Values estimated by a neural network for possibly hypothetical materials (not first-principles results)

1. NbRu3Se4 in P-43m: ML-r2SCAN, quasi-harmonic to first order mean linear thermal expansion coefficient at 300 K from r2SCAN 9.7 ppm/°C
2. NiZr gate on a-HfO2: ML-r²SCAN (remark: a learned potential made the glass) work of separation with slabs frozen at the interface geometry 3.29 J/m²
3. Hg2GeBr2F2 in P-1: ML-evGW0 estimated VBM–CBM gap 2.91 eV
4. Pt4Cd8LaSr in R-3m: ML-r²SCAN bulk elastic modulus 83 GPa
5. a-Hf0.77La0.23O1.616N0.18: ML-r2SCAN with HSE06's shift (remark: a learned potential made the glass; this method failed a lab check) estimated band gap energy by the Tauc method 4.29 eV
6. Pt3Ni2Ta4 in Imm2: ML-r²SCAN bulk elastic modulus 252 GPa
7. GaSe(0001) [P-6m2] deposited on YCo5(0001) [P6/mmm]: ML-r2SCAN+rVV10 (remark: this method failed a lab check) work of separation W_sep 1.19 J/m²
8. In0.5Ga0.5Sb–InP heterointerface, coherently strained to (001)-oriented In0.6875Ga0.3125As: ML-HSE06 + spin-orbit coupling (remark: this method failed a lab check) barrier height for electrons going from In0.5Ga0.5Sb to InP -0.35 eV
9. IrPS in P21/c: ML-r²SCAN total (electronic + ionic) dielectric constant 16.4
10. Sc2LaCa in Fm-3m: ML-r²SCAN free-carrier plasma frequency 2.59 eV
11. Mg2SiS4 in Pnma, sulfur-on-silicon antisite defect (S_Si): ML-HSE (remark: further charges may be stable) ε(0/−) − Ev 2.25 eV
12. Ga2CuSr in P4/mmm: ML-r²SCAN free-carrier plasma frequency 5.95 eV
13. Ir2TaAg in I4/mmm, (101)-oriented surface: ML-r²SCAN WF 4.49 eV
14. Lu3ScO6 in R-3, Zr on Sc's site: ML-HSE (remark: further charges may be stable) ε(+/0) − Ev 5.29 eV
15. HoTb3N2 in R-3m: ML-vdW-DF3-opt2 (remark: 4f levels left out) estimated VBM–CBM gap 0.00 eV
16. KTa0.25Nb0.75O3/Ba0.5Ca0.5Sn0.75Ge0.25O3 on Ca0.5Pb0.5SnO3(001): an ML model of a dielectric-dependent hybrid + spin-orbit coupling (remark: this method failed a lab check) barrier height for holes going from KTa0.25Nb0.75O3 to Ba0.5Ca0.5Sn0.75Ge0.25O3 0.52 eV
17. a-(SiO2)0.47(HfO2)0.27(ZrO2)0.26: ML-r2SCAN+rVV10 (remark: a learned potential made the glass) mass density (ρ) 4.84 g cm⁻³
18. AlP–Al0.3125Ga0.6875As0.625Sb0.375 heterointerface, coherently strained to (001)-oriented In0.25Al0.75As: ML-HSE06 + spin-orbit coupling (remark: this method failed a lab check) barrier height for electrons going from AlP to Al0.3125Ga0.6875As0.625Sb0.375 0.63 eV
19. CaUO8Se2 in P-1: ML-r²SCAN shear modulus G 22.4 GPa
20. BaOHF in Pnma: ML-HSE optical permittivity ε_opt 2.52
21. CuAu(101) on Ti2N(111) (anti-rutile structure): ML-r2SCAN+rVV10 (remark: this method failed a lab check) work of separation W_sep 2.70 J/m²
22. amorphous SiO2/HfO2 stack with an oxide layer whose cations are 50% bismuth and 50% strontium at a combined areal density of 10.9×10¹⁴ cm⁻²: ML-r²SCAN (remark: a learned potential made the glass; this method failed a lab check; the HfO2 is largely crystalline) Vth change -1.039 V
23. Al2Te2S in Cc, tellurium-on-aluminum antisite defect (Te_Al): ML-r2SCAN+rVV10 with HSE06 band edges (remark: further charges may be stable) ε(+/0) − Ev 0.91 eV
24. Sc4SrO7 in Pnma: ML-r²SCAN ΔHf -3.69 eV/atom